Machine-learning estimates for real and hypothetical materials (not simulated directly).

When Pt (111)/rock salt-structured KCl (001) is calculated with ML-r2SCAN+rVV10 with HSE06 band edges, the Φ$_{Bn}$ is 3.73 eV.